# Values estimated by a neural network for materials that may not exist

Ga0.8Si0.2O1.16N0.29/MoS2 monolayer insulator-semiconductor interface; ML-r²SCAN with hybrid band edges (remark: a learned potential made the glass; this method failed a lab check); conduction band discontinuity ΔEc (positive if higher in the insulator) 0.55 eV
Al0.7B0.3O0.91N0.39/GaN insulator-semiconductor interface; ML-r²SCAN with hybrid band edges (remark: a learned potential made the glass; this method failed a lab check); conduction band discontinuity ΔEc (positive if higher in the insulator) 2.82 eV
amorphous Ge0.8Ta0.2O2.1 on Si; ML-r²SCAN with hybrid band edges (remark: a learned potential made the glass; this method failed a lab check); conduction band discontinuity ΔEc (positive if higher in the insulator) 0.86 eV
amorphous B0.6La0.4O1.5 on GaN; ML-r²SCAN with hybrid band edges (remark: a learned potential made the glass; this method failed a lab check); conduction band discontinuity ΔEc (positive if higher in the insulator) 2.97 eV
amorphous Dy0.8Si0.2O1.6 on GaN; ML-r²SCAN with hybrid band edges (remark: a learned potential made the glass; this method failed a lab check; 4f levels left out); conduction band discontinuity ΔEc (positive if higher in the insulator) 1.95 eV
amorphous Ti0.7Hf0.3O2 on monolayer WS2; ML-r²SCAN with hybrid band edges (remark: a learned potential made the glass; this method failed a lab check); conduction band discontinuity ΔEc (positive if higher in the insulator) 0.35 eV
Al0.7Y0.3O1.5/MoTe2 monolayer insulator-semiconductor interface; ML-r²SCAN with hybrid band edges (remark: a learned potential made the glass; this method failed a lab check); conduction band discontinuity ΔEc (positive if higher in the insulator) 2.01 eV
La0.9Sr0.1O1.45/4H-SiC insulator-semiconductor interface; ML-r²SCAN with hybrid band edges (remark: a learned potential made the glass; this method failed a lab check); conduction band discontinuity ΔEc (positive if higher in the insulator) -0.06 eV
Ga0.8In0.2O1.29N0.14/Si insulator-semiconductor interface; ML-r²SCAN with hybrid band edges (remark: a learned potential made the glass; this method failed a lab check); conduction band discontinuity ΔEc (positive if higher in the insulator) -0.94 eV
Lu0.9Hf0.1O1.55/MoS2 monolayer insulator-semiconductor interface; ML-r²SCAN with hybrid band edges (remark: a learned potential made the glass; this method failed a lab check); conduction band discontinuity ΔEc (positive if higher in the insulator) 3.20 eV
Hf0.6La0.4O1.1N0.47/GaN insulator-semiconductor interface; ML-r²SCAN with hybrid band edges (remark: a learned potential made the glass; this method failed a lab check); conduction band discontinuity ΔEc (positive if higher in the insulator) 1.26 eV
amorphous YLaO3 on GaN; ML-r²SCAN with hybrid band edges (remark: a learned potential made the glass; this method failed a lab check); conduction band discontinuity ΔEc (positive if higher in the insulator) 1.59 eV